The following values are all machine-learning estimates of the named functional's results, rather than calculations or measurements. Some random noise has been added.

With ML-estimated r²SCAN, the film-substrate work of separation (including relaxation, with the impurity remaining on the surface where it is more stable) for the Ag(001)/NbSi$_{2}$(11$\bar{2}$1) interface after the addition of carbon at a dose of 1.2e15 cm^-2 (remark: not checked against measurements) is 0.7 J m⁻².
According to ML-estimated HSE, the binding energy Eb for neutral defects (positive means attraction) for F at an interstitial site neighboring a substitutional Cr atom (F_i–Cr_Si) in diamond cubic Si equals 1.2 eV.
The ML-estimated HSE number for the interstitial trapping energy of interstitial nickel trapped by a monovacancy with two Ga substituted in its first shell in Si (remark: all defects neutral) is about 2.44 eV.
The ML-estimated HSE number for the binding energy (positive if they attract) (between neutral defects) of a vacancy of O next to Br on O's site in HfSiO4 (I41/amd) is 1.4 eV.
We consider the Au_i–Ag_i complex in 2H-WSe2 (P63/mmc, no. 194), for which the ML-estimated HSE binding energy (positive if they attract) (between neutral defects) is 0.79 eV.
Within ML-estimated r²SCAN, the relaxed work of separation (cost per unit area of detaching the film, with the impurity on the more favourable face) for the Cu(111)/NiGe(111) stack with 6.1 atoms/nm² of boron between the layers (remark: not checked against measurements) comes to about 1.9 J m⁻².
Note that the ML-estimated HSE E_bind (neutral defects, isolated defects minus complex) for Cr on Si's site next to interstitial F in zinc-blende SiGe (F-43m, an ordered alloy) is 1.31 eV.
We consider La on Ge's site next to interstitial Pd in zinc-blende SiGe (F-43m, an ordered alloy), for which the ML-estimated HSE Eb (positive = bound) for neutral pair from neutral constituents is 2.4 eV.
Result for the Au(001)/Pd$_{2}$Si(11$\bar{2}$1) interface after the addition of nitrogen impurities at 1.1e15 cm⁻² (remark: not checked against measurements), ML-estimated r²SCAN level, interfacial work of separation: about 0.0 J m⁻².
Using ML-estimated r²SCAN, we find that the interface segregation energy (referenced to the dopant inside the semiconductor, negative if the best interface site attracts it) for an extra sulfur atom between lattice sites where ZrSi meets Ge(110) (remark: an idealized interface) is -2.56 eV.
As for the (Br_Si–Co_i) defect complex in zinc-blende SiGe (No. 216, an ordered alloy), the association energy (neutral pair from neutral constituents, positive means attraction) with ML-estimated HSE comes out at 1.4 eV.
Within the ML-estimated HSE approximation, the binding energy (positive if they attract) (between neutral defects) for B on Sr's site next to H on O's site in tetragonal SrTiO3 (I4/mcm) takes the value 0.8 eV.
The ML-estimated HSE number for the defect-pair binding energy of the nearest-neighbour configuration of the W vacancy and ruthenium substituting for W in ML WS$_{2}$ (remark: all defects neutral) is 0.8 eV.
Question: For F on Ge's site next to interstitial Pt in zinc-blende SiGe (F-43m, an ordered alloy), what is the pair binding energy (positive if bound) for neutral pair from neutral constituents in ML-estimated HSE? Answer: about 2.84 eV.
